Values estimated by a neural network for real and hypothetical materials.

[ML-RPBE] CuHf5Se5S4 [P-1], (100)-oriented surface: adsorption energy of H by RPBE = 0.35 eV